Surrogate-model predictions

When SrO(100) covered by Ti6Ge5(010) is calculated with estimated r2SCAN+rVV10 (remark: this method failed a lab check: work of separation), the ideal work of separation (W_sep) is 1.11 J/m².
When Pm-3m ScPt3(111) on Fm-3m AgBr(100) is calculated with estimated r2SCAN+rVV10 (remark: this method failed a lab check: work of separation), the ideal work of separation (W_sep) is 1.36 J/m².
We ran estimated r2SCAN+rVV10 on CuPd(110) on TiAl-ended Ti3AlC(001) (antiperovskite structure) (remark: this method has passed no lab check, and failed one on pairs that react) and found that its separation work is 3.78 J/m².
When P21/c Pd7Se2(10-1) on I4mm BaSrTi2O6(110) [perovskite (100)] is calculated with estimated r2SCAN+rVV10 (remark: this method failed a lab check: work of separation), the ideal work of separation (W_sep) is 1.24 J/m².
When PrH2(110) covered by Ni3P(101) is calculated with estimated r2SCAN+rVV10, the ideal work of separation (W_sep) is 2.41 J/m².
When I41md NbP(001) on I-42m Cu2HgGeS4(001) is calculated with estimated r2SCAN+rVV10 (remark: this method failed a lab check: work of separation), the ideal work of separation (W_sep) is 2.51 J/m².
When DyH2(110) covered by hexagonal Co(10-11) is calculated with estimated r2SCAN+rVV10, the ideal work of separation (W_sep) is 2.24 J/m².
When K(110) deposited on CaTiO3(100) is calculated with estimated r2SCAN+rVV10 (remark: this method failed a lab check: a work of adhesion's change between two substrates), the separation work is 0.71 J/m².
When FeNi3(111) covered by MgCu2(111) is calculated with estimated r2SCAN+rVV10, the ideal work of separation (W_sep) is 3.79 J/m².
When Fd-3m MgAl2O4(100) on I4/m Ba2CaWO6(110) is calculated with estimated r2SCAN+rVV10, the ideal work of separation (W_sep) is 2.43 J/m².
We ran estimated r2SCAN+rVV10 on PtSn2(110) covered by Ti3O(0001) and found that its ideal work of separation (W_sep) is 3.18 J/m².
When YZn(110) covered by BaAg2(112) is calculated with estimated r2SCAN+rVV10, the ideal work of separation (W_sep) is 1.65 J/m².
We ran estimated r2SCAN+rVV10 on CuAl(001) covered by YSi(010) and found that its ideal work of separation (W_sep) is 2.63 J/m².
We ran estimated r2SCAN+rVV10 on Cmcm ZrTe5(021) on Cmcm Ta3N5(001) (remark: this method failed a lab check: work of separation) and found that its ideal work of separation (W_sep) is 0.55 J/m².
When HfH2(101) covered by CuAu(101) is calculated with estimated r2SCAN+rVV10, the ideal work of separation (W_sep) is 2.48 J/m².
We ran estimated r2SCAN+rVV10 on MoSe2(0001) covered by PtF4(100) and found that its ideal work of separation (W_sep) is 0.65 J/m².
When Fd-3m YPt2(111) on Im-3m K(110) is calculated with estimated r2SCAN+rVV10, the ideal work of separation (W_sep) is 1.42 J/m².
When CdSnP2(100) covered by ZrAl3(001) is calculated with estimated r2SCAN+rVV10 (remark: this method failed a lab check: work of separation), the ideal work of separation (W_sep) is 1.75 J/m².
When Nb2GaC(0001) covered by PdCu3(100) is calculated with estimated r2SCAN+rVV10, the ideal work of separation (W_sep) is 4.62 J/m².
We ran estimated r2SCAN+rVV10 on P42/mnm MoO2(001) on P-31m CdAs2O6(10-10) (remark: this method failed a lab check: work of separation) and found that its ideal work of separation (W_sep) is 3.05 J/m².
When Zr5Al3C(0001) covered by NiMnSb(111) is calculated with estimated r2SCAN+rVV10, the ideal work of separation (W_sep) is 3.28 J/m².
We ran estimated r2SCAN+rVV10 on Pnma Sr3GeO(100) on Fddd Sc2S3(001) and found that its ideal work of separation (W_sep) is 1.47 J/m².
We ran estimated r2SCAN+rVV10 on Pd(111) deposited on β-gallia-type Ga2O3(010) (remark: this method failed a lab check: a work of adhesion's change between two substrates) and found that its separation work is 1.82 J/m².
We ran estimated r2SCAN+rVV10 on Nb3B4(001) covered by NbAs(001) and found that its ideal work of separation (W_sep) is 4.19 J/m².
When I4/mcm Ta5Si3(101) on P63/mmc K3P(10-10) is calculated with estimated r2SCAN+rVV10 (remark: this method failed a lab check: work of separation), the ideal work of separation (W_sep) is 1.33 J/m².
When Pbam PbZrO3(001) on Amm2 BaTiO3(100) is calculated with estimated r2SCAN+rVV10, the ideal work of separation (W_sep) is 2.5 J/m².
When P213 RhSi(100) on P4/nmm BiOF(001) is calculated with estimated r2SCAN+rVV10 (remark: this method failed a lab check: work of separation), the ideal work of separation (W_sep) is 0.59 J/m².
When BaCu2S2(101) covered by TlErS2(0001) is calculated with estimated r2SCAN+rVV10, the ideal work of separation (W_sep) is 0.59 J/m².
We ran estimated r2SCAN+rVV10 on Cr3C2(100) covered by Ti3AlN(110) and found that its ideal work of separation (W_sep) is 4.91 J/m².
We ran estimated r2SCAN+rVV10 on MgV2O6(001) covered by RbTmO2(0001) and found that its ideal work of separation (W_sep) is 0.33 J/m².
We ran estimated r2SCAN+rVV10 on CaF2(110) covered by SiC(110) [F-43m] and found that its ideal work of separation (W_sep) is 1.28 J/m².
When SrAs(10-10) covered by IrSi(101) is calculated with estimated r2SCAN+rVV10 (remark: this method failed a lab check: work of separation), the ideal work of separation (W_sep) is 1.92 J/m².